# Learned estimates of DFT results for possibly hypothetical materials (not calculations)

crystal  space group  system  functional  remark  result
Ca contact to InGaAs2 (001)  -  -  ML-r²SCAN  -  interfacial energy γ -3.6 J/m2
β-Al0.5In0.5GaO3/β-Al0.75In0.25GaO3 on β-Ga2O3(010)  -  -  an ML model of a dielectric-dependent hybrid + spin-orbit coupling  this method failed a lab check  valence-band edge of the first layer above that of the second layer 0.2 eV
β-AlxIn1−xGaO3 (x = 0.75)–β-(AlxGa1−x)2O3 (x = 0.625) heterointerface (substrate: β-In0.25Ga1.75O3(001))  -  -  an ML model of a dielectric-dependent hybrid + spin-orbit coupling  this method failed a lab check  valence-band edge of the first layer above that of the second layer 0.2 eV
non-crystalline YSiAlOx (Y:Si:Al = 52:42:6)  -  -  ML-r²SCAN+rVV10  a learned potential made the glass  formation energy per atom (E_form) -3.5 eV atom⁻¹
La2CoPt intermetallic  Amm2, no. 38  -  ML-r²SCAN  -  plasma frequency 3.0 eV
monolayer ZrNCl on 1T-TaSe2  -  -  ML-r²SCAN+rVV10 with HSE06 band edges  this method failed a lab check  n-type SBH 0.4 eV
Ir3PtAs8  P21/c  -  ML-r²SCAN+rVV10  -  estimated energy band gap 0.0 eV
C6H2PO2F5  P21, no. 4  -  ML-HSE06  -  estimated energy band gap 5.0 eV
silver containing dissolved thallium at 850 kelvin  -  -  ML-r²SCAN  -  free energy change per solute atom on segregation from the bulk to grain boundaries -0.2 eV
SrGa2Si2O8 feldspar  -  substitutional Li impurity at the Sr site  ML-DD-RSH-CAM  further charges may be stable  ε(+/0) − Ev 1.1 eV
crystalline N3Ti on amorphous Al2O3  -  -  ML-r²SCAN  a learned potential made the glass; this method failed a lab check  effective gate work function φm,eff 4.0 eV
vanadium chromium silicide (V2CrSi)  P42/mmc, no. 131  (100) face  ML-r²SCAN  -  surface energy per unit area 2.7 J/m2